Surrogate-model predictions

* Cu<sub>2</sub>O in Pn-3m, interstitial Mn (Mn<sub>i</sub>) diffusion, cuprite, charge state +1: estimated DFT-HSE06 migration barrier 0.55 eV